Surrogate-model predictions

tetragonal Mo5Ge3(110)/tetragonal Mn2Au(001) junction by ML-estimated r²SCAN+rVV10 → separation work 3.53 J m⁻²
cubic CaS(100)/cubic KH(110) junction by ML-estimated r²SCAN+rVV10 → separation work 0.45 J m⁻²
cubic PtSn2(111)/rhombohedral SrNiF6(11-20) junction by ML-estimated r²SCAN+rVV10 (remark: this method failed a lab check: work of separation) → separation work 2.11 J m⁻²
I4/mcm Nb5Ge3(211) on Pm-3m TbHg(100) by ML-estimated r²SCAN+rVV10 → separation work 3.07 J m⁻²